Values estimated by a neural network for known or invented materials

ML-r²SCAN+rVV10 run on triclinic Mg5TeSe3S [P1, #1], at 300 K finished: kL (no isotope scattering) = 9.1 W/mK
ML-r²SCAN+D4 run on monoclinic Na2H2Se [C2/c, #15], temperature: 300 finished: Tr(κL)/3 of the isotopically pure material at 300 K (BTE, r2SCAN functional) = 1.39 W/mK